Machine-learning estimates, not calculations

We ran surrogate DFT (r2SCAN) on vacancy-mediated Mo diffusion on the Si sublattice in carborundum (SiC) (No. 186) (4H, neutral charge state) and found that its migration barrier is 5.32 eV.